Surrogate-model predictions

According to estimated r²SCAN+rVV10, MnP-structured nickel germanide (011) covered by cobalt aluminide (110) (remark: this method has passed no lab check, and failed one on pairs that react) has an interface separation energy of 2.65 J/m2.
According to estimated r²SCAN+rVV10, a hexagonal AlTi$_4$N$_3$(0001)/tetragonal Ti$_3$Ge(101) junction has a work of separation per unit area of 4.09 J/m2.
At the estimated r²SCAN+rVV10 level, a hexagonal niobium nitride (10$\bar{1}$2)/tetragonal tin dioxide (101) junction (remark: this method failed a lab check: work of separation) shows a work of separation per unit area of 4.78 J/m2.
According to estimated r²SCAN+rVV10, an orthorhombic chrome carbide (001)/cubic Na$_3$OCl(100) junction (remark: this method failed a lab check: work of separation) has a work of separation per unit area of 1.66 J/m2.
At the estimated r²SCAN+rVV10 level, a cubic NdCd(110)/cubic germanium telluride (100) junction (remark: this method failed a lab check: work of separation) shows a work of separation per unit area of 1.55 J/m2.
According to estimated r²SCAN+rVV10, a tetragonal gold(I) bromide (001)/hexagonal Al$_5$C$_3$N(0001) junction has a work of separation per unit area of 0.34 J/m2.
According to estimated r²SCAN+rVV10, Pnma BaI2(001) on P63/mmc LiO(0001) has a work of separation per unit area of 0.54 J/m2.
At the estimated r²SCAN+rVV10 level, an orthorhombic Pd$_7$Se$_4$(010)/cubic cobalt(111) junction shows a work of separation per unit area of 2.65 J/m2.
According to estimated r²SCAN+rVV10, a tetragonal Ca$_4$P$_2$O(001)/orthorhombic aluminum tantalate (001) junction has a work of separation per unit area of 1.06 J/m2.
At the estimated r²SCAN+rVV10 level, a cubic Nb$_3$Pt(111)/hexagonal ThNi$_2$(0001) junction shows a work of separation per unit area of 5.04 J/m2.
According to estimated r²SCAN+rVV10, P63/mmc Ti3Al(0001) on P-3m1 PtSe2(0001) has a work of separation per unit area of 2.02 J/m2.
At the estimated r²SCAN+rVV10 level, a cubic Cu$_{15}$Si$_4$(100)/cubic potassium iodide (100) junction (remark: this method failed a lab check: work of separation) shows a work of separation per unit area of 0.52 J/m2.
At the estimated r²SCAN+rVV10 level, Pm-3m Cu3Au(110) on P4/mbm Nb3B2(110) shows a work of separation per unit area of 3.91 J/m2.
According to estimated r²SCAN+rVV10, a tetragonal tungsten monoboride (001)/tetragonal platinum(II) sulfide (110) junction (remark: this method failed a lab check: work of separation) has a work of separation per unit area of 2.28 J/m2.
According to estimated r²SCAN+rVV10, PrCuS2(001) (P2_1/c) with an Ir4Si5(10-1) (P2_1/m) overlayer (remark: this method failed a lab check: work of separation) has a work of separation per unit area of 1.43 J/m2.
According to estimated r²SCAN+rVV10, a cubic BaMoO$_3$(110)/orthorhombic niobium monoboride (010) junction has a work of separation per unit area of 2.89 J/m2.
According to estimated r²SCAN+rVV10, a monoclinic zirconium tritelluride (001)/hexagonal ThIr$_5$(11$\bar{2}$1) junction has a work of separation per unit area of 2.18 J/m2.
According to estimated r²SCAN+rVV10, a cubic cesium(110)/cubic CoGa(110) junction has a work of separation per unit area of 0.96 J/m2.
According to estimated r²SCAN+rVV10, P21/m HfTe3(001) on Imma MgB7(010) (remark: this method failed a lab check: work of separation) has a work of separation per unit area of 1.83 J/m2.
At the estimated r²SCAN+rVV10 level, a hexagonal niobium nitride (10$\bar{1}$0)/tetragonal strontium disulfide (001) junction (remark: this method failed a lab check: work of separation) shows a work of separation per unit area of 0.47 J/m2.
At the estimated r²SCAN+rVV10 level, a tetragonal Zr$_5$Te$_4$(110)/orthorhombic Pd$_2$B(010) junction shows a work of separation per unit area of 1.76 J/m2.
According to estimated r²SCAN+rVV10, a cubic lanthanum monotelluride (100)/cubic magnesium oxide (100) junction (remark: this method failed a lab check: work of separation) has a work of separation per unit area of 0.42 J/m2.
At the estimated r²SCAN+rVV10 level, a cubic copper(100)/monoclinic magnesium metagermanate (110) junction (remark: this method failed a lab check: work of separation) shows a work of separation per unit area of 0.82 J/m2.
At the estimated r²SCAN+rVV10 level, P-421m BaSe3(001) on P4/nmm WO3(001) shows a work of separation per unit area of 0.65 J/m2.